Surrogate-model predictions

Pm-3n Cr3Si(111) on R3m InSe(0001) by ML-r²SCAN+rVV10 (remark: this method failed a lab check: work of separation) => work of separation 1.75 J/m²
MnIr(110) (P4/mmm) deposited on V$_2$AlC(10$\bar{1}$0) (P6$_3$/mmc) by ML-r²SCAN+rVV10 => work of separation 3.19 J/m²
C2/m CuAl(11-2) on P-6m2 MoC(10-10) by ML-r²SCAN+rVV10 => work of separation 3.23 J/m²
VB(010) (Cmcm) deposited on TiGe$_2$(001) (Fddd) by ML-r²SCAN+rVV10 => work of separation 4.16 J/m²